# Estimates from a network trained on simulations for known or invented materials

copper containing dissolved cadmium at 900 kelvin; ML-DFT-r2SCAN; segregation free energy at grain boundaries (ΔF_seg) -0.5 eV
rhodium containing dissolved tin at 700 kelvin; ML-DFT-r2SCAN; segregation free energy at grain boundaries (ΔF_seg) -0.5 eV
silver containing dissolved magnesium at 400 kelvin; ML-DFT-r2SCAN; segregation free energy at grain boundaries (ΔF_seg) -0.2 eV
Tc in Al at 800 K; ML-DFT-r2SCAN; segregation free energy at grain boundaries (ΔF_seg) -0.3 eV
tantalum containing dissolved hafnium at 550 kelvin; ML-DFT-r2SCAN; segregation free energy at grain boundaries (ΔF_seg) -0.5 eV
Br in Pt at 450 K; ML-DFT-r2SCAN; segregation free energy at grain boundaries (ΔF_seg) -1.1 eV
B in Ru at 650 K; ML-DFT-r2SCAN; segregation free energy at grain boundaries (ΔF_seg) -1.6 eV
Te in Pt at 600 K; ML-DFT-r2SCAN; segregation free energy at grain boundaries (ΔF_seg) -0.8 eV
Y in Ir at 850 K; ML-DFT-r2SCAN; segregation free energy at grain boundaries (ΔF_seg) -1.4 eV
ruthenium containing dissolved oxygen at 650 kelvin; ML-DFT-r2SCAN; segregation free energy at grain boundaries (ΔF_seg) -1.5 eV
Be in Al at 800 K; ML-DFT-r2SCAN; segregation free energy at grain boundaries (ΔF_seg) -0.4 eV
gold containing dissolved oxygen at 700 kelvin; ML-DFT-r2SCAN; segregation free energy at grain boundaries (ΔF_seg) -0.4 eV
molybdenum containing dissolved boron at 450 kelvin; ML-DFT-r2SCAN; segregation free energy at grain boundaries (ΔF_seg) -3.0 eV
copper containing dissolved chromium at 450 kelvin; ML-DFT-r2SCAN; segregation free energy at grain boundaries (ΔF_seg) -0.3 eV
nickel containing dissolved molybdenum at 900 kelvin; ML-DFT-r2SCAN; segregation free energy at grain boundaries (ΔF_seg) -0.3 eV
copper containing dissolved strontium at 400 kelvin; ML-DFT-r2SCAN; segregation free energy at grain boundaries (ΔF_seg) -2.0 eV
F dissolved in Co (hcp) at 400 K; ML-DFT-r2SCAN; segregation free energy at grain boundaries (ΔF_seg) -1.2 eV
copper containing dissolved fluorine at 700 kelvin; ML-DFT-r2SCAN; segregation free energy at grain boundaries (ΔF_seg) -0.9 eV
rhodium containing dissolved molybdenum at 800 kelvin; ML-DFT-r2SCAN; segregation free energy at grain boundaries (ΔF_seg) -0.2 eV
nickel containing dissolved iodine at 400 kelvin; ML-DFT-r2SCAN; segregation free energy at grain boundaries (ΔF_seg) -1.4 eV
ruthenium containing dissolved tin at 600 kelvin; ML-DFT-r2SCAN; segregation free energy at grain boundaries (ΔF_seg) -0.7 eV
Pb in Ag at 400 K; ML-DFT-r2SCAN; segregation free energy at grain boundaries (ΔF_seg) -0.3 eV
Hg dissolved in Co (hcp) at 600 K; ML-DFT-r2SCAN; segregation free energy at grain boundaries (ΔF_seg) -0.6 eV
silver containing dissolved zirconium at 400 kelvin; ML-DFT-r2SCAN; segregation free energy at grain boundaries (ΔF_seg) -0.2 eV
tantalum containing dissolved bromine at 500 kelvin; ML-DFT-r2SCAN; segregation free energy at grain boundaries (ΔF_seg) -1.6 eV
titanium containing dissolved molybdenum at 700 kelvin; ML-DFT-r2SCAN; segregation free energy at grain boundaries (ΔF_seg) -0.4 eV
nickel containing dissolved sulfur at 650 kelvin; ML-DFT-r2SCAN; segregation free energy at grain boundaries (ΔF_seg) -1.2 eV
molybdenum containing dissolved cadmium at 700 kelvin; ML-DFT-r2SCAN; segregation free energy at grain boundaries (ΔF_seg) -1.0 eV
molybdenum containing dissolved fluorine at 500 kelvin; ML-DFT-r2SCAN; segregation free energy at grain boundaries (ΔF_seg) -2.7 eV
Cl in Ag at 600 K; ML-DFT-r2SCAN; segregation free energy at grain boundaries (ΔF_seg) -0.5 eV
cobalt containing dissolved lanthanum at 550 kelvin; ML-DFT-r2SCAN; segregation free energy at grain boundaries (ΔF_seg) -2.0 eV
aluminum containing dissolved boron at 400 kelvin; ML-DFT-r2SCAN; segregation free energy at grain boundaries (ΔF_seg) -0.9 eV